Estimates, from a fitted model

Columns: ML-estimated band gap [eV]; ML-estimated thermal conductivity λ [W/mK]; ML-estimated energy of formation [eV/atom]; ML-estimated highest phonon frequency [cm^-1]
Rb5LaP4Se12 2.50 0.60 -1.0 480
NaH3S2O6 6.66 1.4 -1.3 2300
TiMgGd2O6 [P2_1/c, No. 14] 4.02 3.0 -3.6 710
Rb0.98Cs0.02Cl 8.35 2.4 -2.2 120
AlScBa2Se5 2.36 0.8 -1.9 410
La3SiAgO7 4.03 1.4 -3.2 900
Os2CdYb2Se8 0.48 1.3 -0.9 250
ZnTeO4 3.30 11 -1.4 800
CrNb3O8 0.85 2.4 -2.8 820
Cd0.99Cr2S4Te0.01 1.59 4.1 -0.9 390
Tl2Mo2Se3O12 3.19 1.1 -1.3 950
CuInSe1.34S0.66 1.10 3.5 -0.55 300
BaIrSe3 0.70 1.1 -1.0 230
PbTe0.6Se0.4 0.23 1.3 -0.41 44
ZrLa2O5 4.97 3.2 -3.8 690
Ti4Ca2P2O7 0.94 2.9 -2.9 680
Hg4Sc6Se13 1.00 1.1 -1.3 280
RuCaSrO4 0.71 2.7 -2.4 700
AgSnAlSe4 1.78 0.71 -0.60 360
Al0.9Ga0.1P [F-43m, No. 216] 2.46 26 -0.77 460
RuTe1.76Zr0.2 [Pa-3, No. 205] 0.24 2.9 -0.48 250
Al0.9Ga0.1As0.49Sb0.51 1.57 10 -0.40 370
SrMo3S7 0.87 3.6 -1.1 460
Zn2CsBBr2O3 [R32, No. 155] 5.95 1.7 -2.0 1200